Within ML-r²SCAN with HSE06 band edges, a substitutional arsenic impurity at the silicon site (AsSi) in distrontium silicide (Sr2Si) [Pnma, #62] (remark: further charges may be stable) is found to have a donor level (+1/0) above Ev of 0.80 eV.
Interstitial selenium (Se_i) in Mg5S4Se [R3m, #160] was studied in ML-HSE06 (remark: further charges may be stable), where its donor level (+1/0) above Ev equals 0.58 eV.